Estimates from a network trained on simulations for materials that may not exist (not first-principles results).

Bi2Ca6S9 [P31c, No. 159], temperature: 300 | ML-r2SCAN+rVV10 | isotopically pure average lattice thermal conductivity at 300 K (r2SCAN, BTE) 2.28 W m-1 K-1
Ni2NaIO6 [R-3, No. 148], temperature: 300 K | ML-r2SCAN+U | isotopically pure lattice thermal conductivity 7.2 W m-1 K-1
BeGaSiO5H [P21/c, No. 14], temperature: 300 K | ML-DFT (r2SCAN) | isotopically pure lattice thermal conductivity 11.7 W m-1 K-1
Nb4HfBa3O15 [P4bm, No. 100] | ML-DFT (r2SCAN) | isotopically pure average lattice thermal conductivity at 300 K (r2SCAN, BTE) 1.92 W m-1 K-1